Note: every value here is a machine-learned estimate of the named method's result; none was calculated or measured. Some random noise has been added.

We consider the complex formed when the Cr_i defect joins a vacancy whose nearest neighbours include one B in germanium, for which the surrogate HSE06 neutral-interstitial binding energy is 4.2 eV.
Our surrogate HSE06 estimate of the binding energy (neutral pair relative to its separate neutral parts, positive if bound) for the nearest-neighbour pair of Ni on a host lattice site and substitutional Ti on the Si site in silicon is 1.7 eV.
The surrogate HSE06 functional places the pairwise binding energy for the nearest-neighbour pair of an extra Cr atom between lattice sites and one Ta atom in an interstitial position in Ge (Fd-3m) (remark: all defects neutral) at about 2.1 eV.
For SiGe (F-43m) with a single Na atom replacing Ge sitting right next to substitutional Sc on the Si site, the surrogate HSE06 pair binding energy (neutral charge states, negative if unbound) is about 2.7 eV.
Checked the surrogate HSE06 trapping energy (energy released when the neutral cluster binds one more neutral interstitial) for one vanadium atom in an interstitial position bound to a vacant site bordered by two Se in substitutional positions in Ge and got 2.5 eV.
For a vacancy with four Ge on neighbouring lattice sites in silicon, we find the surrogate HSE06 full dissociation energy (cost of separating the cluster into a vacancy and individual dopants, all neutral) to be 1.74 eV.
